# Values estimated by a neural network for materials that may not exist (not first-principles results)

With ML-DFT (r2SCAN), we obtain for a (1-10)-oriented Mn(N2H5)2(SO4)2 surface (P-1) (from the bulk band edges) an ionization potential (IP) of 5.64 eV. With ML-HSE06+SOC, we obtain for CdSe/Cd0.5625Mg0.4375Se grown on GaSb(001) (remark: this method failed a lab check) a conduction band offset ΔEc (positive if lower in CdSe) of 0.51 eV. Calculations on a substitutional Cr impurity at the Ga site in Ga7AlAs8 (F-43m) (at the defect's most favorable μ limit) with ML-r2SCAN with HSE06 band edges (remark: further charges may be stable) yield a formation energy with the Fermi level at midgap of 1.32 eV. With ML-hybrid DFT (HSE06), we obtain for As on Si's site in Ag2HgSiS4 (Pmn21) (remark: further charges may be stable) a (+/0) thermodynamic transition level above the valence band edge of 1.30 eV. With ML-hybrid DFT (HSE06), we obtain for a substitutional S impurity at the Ge site in CdZnGe2P4 (I-4) (remark: further charges may be stable) a (+/0) thermodynamic transition level above the valence band edge of 0.86 eV. With ML-DFT (r2SCAN), we obtain for Hf2GaGe (P21/m) a compression modulus of 139 GPa. With ML-DFT (r2SCAN), we obtain for Si and Be on each other's sites in CoBeSi (Cmcm) (charge: 0) a defect formation energy E_form of a closely spaced antisite pair of 1.22 eV. With ML-hybrid DFT (HSE06), we obtain for Na3MoO4H (P4/nmm) a predicted band gap of 4.58 eV. With ML-r2SCAN+rVV10, we obtain for TaNi2In2Se (P21/m) an unscreened plasma frequency of 2.84 eV. Calculations on In0.125Ga0.875As/Al0.75Ga0.25P0.6875Sb0.3125 on GaAs(110) with ML-HSE06+SOC (remark: this method failed a lab check) yield a valence band offset ΔEv (positive if lower in Al0.75Ga0.25P0.6875Sb0.3125) of 0.20 eV. Calculations on a (011)-oriented Mg5Hg10Se6S5O4 surface (P21212) with ML-r2SCAN+rVV10 yield an ionization potential (IP) of 5.83 eV. With ML-r2SCAN+rVV10, we obtain for Re and Te on each other's sites in ReTe2 (P63/mmc) (charge: 0) a defect formation energy E_form of a closely spaced antisite pair of 5.63 eV. Calculations on BaMg3Cd2Bi4 (P-3m1) with ML-r2SCAN+rVV10 yield a formation enthalpy of -0.42 eV atom⁻¹. With ML-r2SCAN with HSE06's shift, we obtain for amorphous Al93Y7 oxide (remark: a learned potential made the glass; this method failed a lab check) a predicted band gap energy by the Tauc method of 5.74 eV. With ML-r2SCAN+rVV10, we obtain for Cl/Rb site exchange in RbSrCl3 (R-3) (charge: 0) a defect formation energy E_form of a closely spaced antisite pair of 3.00 eV. With ML-r2SCAN+U, we obtain for SbRu2O4 (C2/m) a formation enthalpy of -1.05 eV atom⁻¹. Calculations on a (001)-oriented K4Hf3Ti9N16 surface (P4mm) with ML-DFT (r2SCAN) yield an E_surf of 0.24 J/m2. Calculations on amorphous Y86Si14 oxide with ML-DFT (r2SCAN) (remark: a learned potential made the glass) yield a static relative permittivity of 16.7. With ML-r2SCAN+rVV10 with HSE06 band edges, we obtain for F-43m BeTe(110) on P21/c TaON(100) a valence band offset ΔEv (positive if lower in TaON) of 2.41 eV. With ML-DFT (r2SCAN), we obtain for a (001)-oriented Ta8Ti3Nb4Se24 surface (P4mm) an E_vac − EF of 5.00 eV. Calculations on the (010) surface of Y3Ag2In9 (Immm) with ML-BEEF-vdW, on RPBE's structures yield a CO adsorption energy (BEEF-vdW) of -0.89 eV. With ML-hybrid DFT (HSE06), we obtain for Ca2Ga2N4O11 (P-1) a static dielectric constant of 7.9. With ML-r2SCAN with hybrid band edges, we obtain for the InSb/SiO1.71N0.19 interface (remark: a learned potential made the glass; this method failed a lab check) an electron injection barrier of 4.71 eV. Calculations on melt-quenched amorphous GeSiTe (atomic ratio Ge:Si:Te = 9:52:39) with ML-r2SCAN+rVV10 (remark: a learned potential made the glass) yield a ρ of 4.08 g/cm^3.